Estimated by a model fitted to DFT

## tetragonal dimolybdenum boride (101) on a hexagonal molybdenum diselenide (0001) substrate
estimated r2SCAN+rVV10 results
remark: this method failed a lab check: work of separation
work of separation: 1.36 J m⁻²

## tantalum(110)/Ca-terminated calcium stannate (010) stack
estimated r2SCAN+rVV10 results
remark: this method failed a lab check: a work of adhesion's change between two substrates
work of separation: 1.89 J m⁻²

## orthorhombic titanium monosilicide (110) on a tetragonal tantalum phosphide (103) substrate
estimated r2SCAN+rVV10 results
work of separation: 2.6 J m⁻²

## hexagonal zirconium(10-10) on a hexagonal aluminum nitride (11-20) substrate
estimated r2SCAN+rVV10 results
remark: this method failed a lab check: work of separation
work of separation: 2.79 J m⁻²

## orthorhombic lead bromide (001) on a rhombohedral indium monoselenide (0001) substrate
estimated r2SCAN+rVV10 results
work of separation: 0.19 J m⁻²

## Pm-3m CoGa(110) on P42/mnm RuIn3(101)
estimated r2SCAN+rVV10 results
remark: this method failed a lab check: work of separation
work of separation: 2.44 J m⁻²

## Fm-3m HoTe(100) on Pnma TiB(101)
estimated r2SCAN+rVV10 results
work of separation: 2.15 J m⁻²

## P63/mmc Cr2AlC(0001) on Fd-3m Fe3O4(111)
estimated r2SCAN+rVV10 results
work of separation: 3.92 J m⁻²

## cubic ZrIr3(100) on a tetragonal CZTSe(100) substrate
estimated r2SCAN+rVV10 results
remark: this method failed a lab check: work of separation
work of separation: 3.12 J m⁻²

## A15 Nb3Te(111) on a rhombohedral bismuth selenide (0001) substrate
estimated r2SCAN+rVV10 results
remark: this method failed a lab check: work of separation
work of separation: 2.38 J m⁻²

## orthorhombic Pd2B(010) on a cubic HoTl(111) substrate
estimated r2SCAN+rVV10 results
work of separation: 3.06 J m⁻²

## I4/mmm La2BiO2(101) on Fd-3m ZrW2(100)
estimated r2SCAN+rVV10 results
work of separation: 2.71 J m⁻²

## cubic rubidium bromide (110) on an orthorhombic lanthanum ferrite (100) substrate
estimated r2SCAN+rVV10 results
work of separation: 0.42 J m⁻²

## Pnma LaLuO3(001) on Pm-3m CsBr(110)
estimated r2SCAN+rVV10 results
work of separation: 0.71 J m⁻²

## cubic Ba3SnO(110) on a fcc aluminum(100) substrate
estimated r2SCAN+rVV10 results
work of separation: 0.91 J m⁻²

## oP10-CrB4(100) on a fcc platinum(110) substrate
estimated r2SCAN+rVV10 results
work of separation: 5 J m⁻²

## bcc tantalum(111) on a rhombohedral In6WO12(0001) substrate
estimated r2SCAN+rVV10 results
remark: this method failed a lab check: work of separation
work of separation: 3.12 J m⁻²

## cubic ruthenium aluminide (110) on an orthorhombic vanadium monoboride (111) substrate
estimated r2SCAN+rVV10 results
work of separation: 4.82 J m⁻²

## P63/mmc Pt2B(10-10) on P-3m1 NiTe2(0001)
estimated r2SCAN+rVV10 results
work of separation: 1.49 J m⁻²

## hexagonal tungsten mononitride (0001) on a cubic Pd16S7(110) substrate
estimated r2SCAN+rVV10 results
work of separation: 4.07 J m⁻²

## 413 MAX phase AlTi4N3(0001) on a tetragonal titanium trialuminide (112) substrate
estimated r2SCAN+rVV10 results
work of separation: 3.96 J m⁻²

## Al3Sc(111)/strontium fluoride (110) stack
estimated r2SCAN+rVV10 results
remark: this method failed a lab check: a work of adhesion's change between two substrates
work of separation: 0.5 J m⁻²

## P63/mmc NbSe2(0001) on P63/mmc Ti(0001)
estimated r2SCAN+rVV10 results
work of separation: 3.08 J m⁻²

## Pm-3m TbZn(110) on I4/mcm CuAl2(110)
estimated r2SCAN+rVV10 results
work of separation: 2.28 J m⁻²